Properties predicted by machine learning for possibly hypothetical materials

1. La₃AlO₆ (space group Cmc2₁): ML-r2SCAN (remark: without LO-TO splitting) highest phonon wavenumber at q = 0 (without LO–TO splitting) 724 cm^-1
2. Al3InTe6 (space group Pnnm): ML-r²SCAN+rVV10 (remark: without LO-TO splitting) highest phonon wavenumber at q = 0 (without LO–TO splitting) 369 cm^-1
3. Bi₃O₄F (space group C2/c): ML-r2SCAN (remark: without LO-TO splitting) highest phonon wavenumber at q = 0 (without LO–TO splitting) 640 cm^-1
4. In₂Po₂O₇ (space group Fd3̄m): ML-r²SCANh (remark: without LO-TO splitting) highest phonon wavenumber at q = 0 (without LO–TO splitting) 667 cm^-1
5. NaBrF₂ (space group P6₃/mmc): ML-HSEsol (remark: without LO-TO splitting) highest phonon wavenumber at q = 0 (without LO–TO splitting) 486 cm^-1
6. Li6NBr3 (space group Ibca): ML-r2SCAN (remark: without LO-TO splitting) highest phonon wavenumber at q = 0 (without LO–TO splitting) 638 cm^-1
7. CdP₂ (space group P2₁/c): ML-r2SCAN (remark: without LO-TO splitting) highest phonon wavenumber at q = 0 (without LO–TO splitting) 461 cm^-1
8. Dy₃FeO₆ (space group Cmc2₁): ML-r²SCAN0 (remark: without LO-TO splitting) highest phonon wavenumber at q = 0 (without LO–TO splitting) 686 cm^-1
9. Li₂Cd₂SiSeS₄ (space group P2₁/m): ML-r2SCAN (remark: without LO-TO splitting) highest phonon wavenumber at q = 0 (without LO–TO splitting) 570 cm^-1
10. ordered Ba₁.₅Sr₀.₅NiWO₆ (space group P4̄): ML-r²SCAN+U (remark: without LO-TO splitting) highest phonon wavenumber at q = 0 (without LO–TO splitting) 833 cm^-1
11. BaSrMgSb2 (space group Cmc21): ML-r²SCAN+rVV10 (remark: without LO-TO splitting) highest phonon wavenumber at q = 0 (without LO–TO splitting) 243 cm^-1
12. Mg3AsN (space group P4/mbm): ML-r2SCAN (remark: without LO-TO splitting) highest phonon wavenumber at q = 0 (without LO–TO splitting) 561 cm^-1
13. Li₁₂Hf₂Sn₃S₁₇ (space group C2/m): ML-r2SCAN (remark: without LO-TO splitting) highest phonon wavenumber at q = 0 (without LO–TO splitting) 416 cm^-1
14. ScAl₈NiPtC (space group Pmm2): ML-r2SCAN (remark: without LO-TO splitting) highest phonon wavenumber at q = 0 (without LO–TO splitting) 611 cm^-1
15. NdZnSbO (space group P4/nmm): ML-HSEsol (remark: without LO-TO splitting) highest phonon wavenumber at q = 0 (without LO–TO splitting) 453 cm^-1
16. La₃O₄(NO₃) (space group P1̄): ML-r2SCAN (remark: without LO-TO splitting) highest phonon wavenumber at q = 0 (without LO–TO splitting) 1599 cm^-1
17. ordered Cd₀.₅Zn₀.₅S (space group Cm): ML-r2SCAN (remark: without LO-TO splitting) highest phonon wavenumber at q = 0 (without LO–TO splitting) 315 cm^-1
18. Li₁₁ZrSb₅ (space group Cm): ML-r2SCAN (remark: without LO-TO splitting) highest phonon wavenumber at q = 0 (without LO–TO splitting) 417 cm^-1
19. Cd₃IrO₆ (space group P2₁/c): ML-r2SCAN (remark: without LO-TO splitting) highest phonon wavenumber at q = 0 (without LO–TO splitting) 702 cm^-1
20. Ca₃Ge₉N₂₂ (space group Pm): ML-r2SCAN (remark: without LO-TO splitting) highest phonon wavenumber at q = 0 (without LO–TO splitting) 1556 cm^-1
21. Ti₇V₉Cr₂O₃₇ (space group P2₁): ML-r²SCAN+U (remark: without LO-TO splitting) highest phonon wavenumber at q = 0 (without LO–TO splitting) 915 cm^-1
22. C₇H₃CdNO₄ (space group P2₁2₁2₁): ML-r2SCAN (remark: without LO-TO splitting) highest phonon wavenumber at q = 0 (without LO–TO splitting) 3299 cm^-1
23. Ca₆Sn₂₃ (space group Fm3̄m): ML-r2SCAN (remark: without LO-TO splitting) highest phonon wavenumber at q = 0 (without LO–TO splitting) 171 cm^-1
24. LaBiAs₂O₈ (space group Cmcm): ML-r2SCAN (remark: without LO-TO splitting) highest phonon wavenumber at q = 0 (without LO–TO splitting) 892 cm^-1